Surrogate-model predictions

surrogate r²SCAN+rVV10 run on P6/mmm SrPd5(10-10) on P42/mnm RuO2(100) finished: work of separation = 2.36 J/m²
surrogate r²SCAN+rVV10 run on Nb(110) coating on Si-terminated Mo5Si3(110) (W5Si3 structure) (remark: this method has passed no lab check, and failed one on pairs that react) finished: work of separation = 4.24 J/m²
surrogate r²SCAN+rVV10 run on Ti4O5(100)/HfRu(100) interface finished: work of separation = 3.55 J/m²
surrogate r²SCAN+rVV10 run on α-W(110)/LiBr(100) interface (remark: this method failed a lab check: work of separation) finished: work of separation = 0.44 J/m²
surrogate r²SCAN+rVV10 run on Pt2Si(100)/hexagonal ZnS(10-10) [4H polytype] interface (remark: this method failed a lab check: work of separation) finished: work of separation = 1.25 J/m²
surrogate r²SCAN+rVV10 run on CoGe2(110)/ZnGeAs2(110) interface (remark: this method failed a lab check: work of separation) finished: work of separation = 1.66 J/m²
surrogate r²SCAN+rVV10 run on Pbca ZnSb(100) on Fd-3m Si(110) finished: work of separation = 1.45 J/m²
surrogate r²SCAN+rVV10 run on Sr2PdO3(101)/La2GeI2(0001) interface finished: work of separation = 0.45 J/m²
surrogate r²SCAN+rVV10 run on Hf2Ge(101)/TiAlN2(001) [rock salt (100)] interface finished: work of separation = 2 J/m²
surrogate r²SCAN+rVV10 run on SrZrN2(10-14)/Rb2O(110) interface finished: work of separation = 0.7 J/m²
surrogate r²SCAN+rVV10 run on Pbca ZnAs(100) on Immm K2PtS2(001) finished: work of separation = 0.37 J/m²
surrogate r²SCAN+rVV10 run on Zr2InN(0001)/Ta3N5(110) interface (remark: this method failed a lab check: work of separation) finished: work of separation = 3.62 J/m²
surrogate r²SCAN+rVV10 run on IrO2(100)/As(0001) interface finished: work of separation = 1.75 J/m²
surrogate r²SCAN+rVV10 run on CsCl(100)/rhombohedral CuAlO2(01-12) interface finished: work of separation = 0.63 J/m²
surrogate r²SCAN+rVV10 run on CaZrO3(100)/Cu3NbS4(110) interface finished: work of separation = 0.96 J/m²
surrogate r²SCAN+rVV10 run on Im-3m W(100) on I4/mmm Rb2CaH4(001) (remark: this method failed a lab check: work of separation) finished: work of separation = 0.76 J/m²
surrogate r²SCAN+rVV10 run on Pd2Ge(10-10)/LaOF(100) interface (remark: this method failed a lab check: work of separation) finished: work of separation = 0.85 J/m²
surrogate r²SCAN+rVV10 run on Lu(0001)/FeSi(100) interface (remark: this method failed a lab check: work of separation) finished: work of separation = 4.17 J/m²
surrogate r²SCAN+rVV10 run on PtCoO2(0001)/AlSb(111)B interface (remark: this method failed a lab check: work of separation) finished: work of separation = 4.63 J/m²
surrogate r²SCAN+rVV10 run on SrZn2P2(10-11)/In4Se3(100) interface finished: work of separation = 0.77 J/m²
surrogate r²SCAN+rVV10 run on P63/mcm Zr5Ge3(10-10) on Fm-3m CoSi2(111) finished: work of separation = 3.69 J/m²
surrogate r²SCAN+rVV10 run on BeS(111)B/Ba4Ta2O9(0001) interface finished: work of separation = 1.39 J/m²
surrogate r²SCAN+rVV10 run on LuS(100)/MnIr(101) interface finished: work of separation = 2.38 J/m²
surrogate r²SCAN+rVV10 run on HfW2(110)/PtSi(101) interface finished: work of separation = 4.53 J/m²
surrogate r²SCAN+rVV10 run on PdAs2(100)/YAg(110) interface finished: work of separation = 2.57 J/m²
surrogate r²SCAN+rVV10 run on Zr(0001)/TiRu(111) interface finished: work of separation = 4.68 J/m²
surrogate r²SCAN+rVV10 run on Al(110)/PdSe2(001) interface (remark: this method failed a lab check: work of separation) finished: work of separation = 0.94 J/m²
surrogate r²SCAN+rVV10 run on Pnma PtGe(001) on C2/m As2Te3(001) (remark: this method failed a lab check: work of separation) finished: work of separation = 0.79 J/m²
surrogate r²SCAN+rVV10 run on Pb(111) on Ti5Si3(10−10) (Mn5Si3 structure) (remark: this method has passed no lab check, and failed one on pairs that react) finished: work of separation = 1.58 J/m²
surrogate r²SCAN+rVV10 run on TiSe(10-10)/YbSi2(11-21) interface finished: work of separation = 1.22 J/m²
surrogate r²SCAN+rVV10 run on Pt3Te4(0001)/FeNi3(100) interface finished: work of separation = 2.13 J/m²
surrogate r²SCAN+rVV10 run on Ni(001) coating on Al-terminated Ta2AlC(0001) (211 MAX structure) (remark: this method has passed no lab check, and failed one on pairs that react) finished: work of separation = 4.63 J/m²